ML-r²SCAN with HSE06 band edges predicts that the ZnTe(001)–Yb₃Ge₅ interface (remark: this method failed a lab check) has an electron barrier height of 0.7 eV.
ML-r²SCAN with HSE06 band edges predicts that the ZnO(101̄0)–AuZn interface (remark: this method failed a lab check) has an electron barrier height of 0.1 eV.
ML-r²SCAN with HSE06 band edges predicts that the Si(110)–LaC₂ interface, with Bi segregated at the interface (remark: this method failed a lab check) has an electron barrier height of 0.4 eV.
ML-r²SCAN with HSE06 band edges predicts that the AlN(0001̄)–WRh₃ interface (remark: this method failed a lab check) has an electron barrier height of 2.6 eV.